Formula & Space group & Functional & Bulk modulus [GPa] \\
\hline
Ba4Nb10V15O40 & Cmcm & ML-r2SCAN & 178 \\
KAl5Pd4 & Fm-3m & ML-r2SCAN & 52 \\
Mg2GeGa6 & C2/m & ML-r2SCAN & 58 \\
Hf5Zr5Sc8Si16 & Imma & ML-r2SCAN & 123 \\
CoRh12Pt3 & P1 & ML-r2SCAN & 271 \\
Dy3ZnCrIn2Se12 & P63 & ML-r2SCAN & 48.1 \\
WNiPt7 & Fmm2 & ML-r2SCAN & 271 \\
LaYNi4Ge2P2 & P1 & ML-r2SCAN & 127 \\